ML estimates for real and hypothetical materials (not first-principles results)

At the ML-r2SCAN meta-GGA level, tetragonal Hf₃Pt₁₂Ga (space group P4/mmm) shows an ε″ (interband, 1 eV) of 19.5.
At the ML-r2SCAN meta-GGA level, tetragonal AgAu₅Pb₄ (space group P4/mmm) shows an ε″ (interband, 1 eV) of 41.4.
According to ML-r2SCAN meta-GGA, tetragonal Ti₆Nb₂VGa₃ (space group P4/mmm) has an ε″ (interband, 1 eV) of 38.5.
According to ML-r2SCAN meta-GGA, rhombohedral Au₄Ag₂YAl (space group R-3m) has an ε″ (interband, 1 eV) of 46.3.